Estimates, from a fitted model

# ML-estimated bandgap [eV]; ML-estimated Debye temperature [K]
K4Ni3Se14 (space group No. 15) 1.10 171
BaSrAs2O7 4.80 339
Li0.07Na0.93CeSe2 2.16 226
NaCaSb 1.37 267
Cr(BiSe2)2 0.23 175
V2SiGeS6 1.00 327
La4Al1.8Nd0.2O9 5.79 412
LaV0.3As0.7O4 3.67 405
TbAgSe2 1.69 206
Ba2V1.8ZnP0.2O8 3.32 344
Fe3Bi2S7 0.53 229
MnAs4 0.31 376
Sm6Zr4WO20 3.97 462
Sr0.98La0.02SnO3 4.39 503
Cs2AgBi0.92Sb0.08Br6 2.14 137
KNaP2O6 (space group C2/c) 7.31 402
SrSnN2 (space group R-3m) 1.90 455
Al2RbCl7 7.15 169
Ni2SbI3Se2 1.26 152
Si0.13Ge0.87 0.83 384
GaAs0.81P0.19 1.66 355
Ga0.9In1.1Se3 2.11 202
Cs2OsI6 1.15 91.0
K2Be2Te3 2.82 192